formula  theory  remark  electron barrier [eV]
C2/m TiO (20-1) contact to I4/mcm Ba₃TiS₅ (001)  ML-r²SCAN+rVV10 with HSE06 band edges  this method failed a lab check  0.3